At the ML-r2SCAN+rVV10 with HSE06 band edges level, the cubic CdF2 (110)/cubic InP (110) heterojunction shows a valence offset (film less substrate) of -4.27 eV.
At the ML-HSE06 level, the (100) TiCrO4 surface [C2/m] (from the bulk band edges) shows an ionization energy of 8.61 eV.
According to ML-RPBE, the (110) Rh4Ga21 surface [Cmce] has an adsorption energy of O by RPBE of -0.09 eV.
At the ML-r2SCAN+rVV10 level, ordered PdSe0.5S0.5 [I4mm] shows a formation energy of -0.29 eV/atom.
According to ML-HSE06, La3GeSe2 [Immm] has a predicted band gap of 0.00 eV.
According to ML-r²SCAN, Ba2WO6 [Fm-3m] has a hole mass of 3.5 m_e.
At the ML-HSE06 level, N on O's site in Ca2PdO4 [Pbam] (remark: further charges may be stable) shows a transition level above valence band (+1/0) of 0.40 eV.
At the ML model of a dielectric-dependent hybrid + SOC level, β-Al0.75In0.25GaO3/β-(In0.25Ga0.75)2O3, strained to β-In0.25Ga1.75O3 (010) (remark: this method failed a lab check) shows a hole barrier from the first layer into the second of 0.00 eV.
According to ML-r2SCAN with HSE06 band edges, a FeNi3 contact to 6H-SiC (0001) (remark: this method failed a lab check) has an electron barrier of 1.36 eV.
According to ML-r²SCAN, Sr4Hf3SnO12 [P-1] (T = 300 K) has an isotopically pure lattice thermal conductivity of 4.1 W/(m K).
According to ML-r2SCAN+rVV10, Fd-3m MgAl2O4(110) on Cmc21 Si2N2O(110) (remark: this method failed a lab check) has a work of separation of 2.65 J/m².
According to ML-RPBE, the (111) Pb6ZnO8 surface [Fm-3m] has an adsorption energy of H by RPBE of -0.56 eV.
According to ML-r2SCAN with HSE06 band edges, a silicon-on-gallium substitution in gallium nitride [F-43m] (under the most favorable growth conditions for the defect) (remark: further charges may be stable) has a formation energy with Fermi level in mid gap of -0.61 eV.
According to ML-r²SCAN, BaMgAsF [P4/nmm] has a static dielectric constant of 13.1.
According to ML-r2SCAN+rVV10 with HSE06 band edges, Mg (0001)/ZnF2 (110) has an electron barrier of 0.60 eV.
According to ML-r²SCAN, Zr5Sc4As2P7 [F-43m] has a plasma frequency of 3.63 eV.